β-Al0.25In0.5Ga1.25O3/β-Al1.25Ga0.75O3 on β-Al0.75In0.5Ga0.75O3(010) by an ML model of a dielectric-dependent hybrid+SOC (remark: this method failed a lab check) → hole barrier from the first layer into the second 0.17 eV
GaAlTiO₅ (Amm2, No. 38) by ML-r2SCAN → static dielectric constant 16.9